Neural-network predictions (not simulated directly)

Q: What does ML-HSE06 give for Zn3Ga2Cr12Se24 (I-4m2)?
A: The predicted energy band gap is 0.84 eV.

Task: estimate the ML-PBEsol result for Ta4V5Cr3 (P-6m2).
Answer: bulk resistivity at room temperature 57 μΩ cm

Q: What does ML-r2SCAN with hybrid band edges give for the amorphous In2Hf2O7/In2AsP interface (remark: a learned potential made the glass; this method failed a lab check)?
A: The barrier height for electrons going from In2AsP to In2Hf2O7 is 1.13 eV.

Q: What does ML-r2SCAN+rVV10 with HSE06 band edges give for Pb(001)/ThO2(111)?
A: The Ec − EF at the interface is 2.60 eV.